Estimated by a model fitted to DFT

Task: estimate the surrogate r2SCAN+rVV10 result for the cubic ZrRh3(110)/orthorhombic Pd3B(001) interface.
Answer: interfacial work of separation 3.98 J/m²

Task: estimate the surrogate r2SCAN+rVV10 result for Pt(111) bonded to rhenium diboride-type ReB2(11−20) (remark: this method has passed no lab check, and failed one on pairs that react).
Answer: interfacial work of separation 4.84 J/m²

Task: estimate the surrogate r2SCAN+rVV10 result for P3221 SiO2(10-10) on Fm-3m Li2O(111).
Answer: interfacial work of separation 2.45 J/m²

Task: estimate the surrogate r2SCAN+rVV10 result for the cubic Cr3Si(100)/tetragonal Pd4S(001) interface.
Answer: interfacial work of separation 4.29 J/m²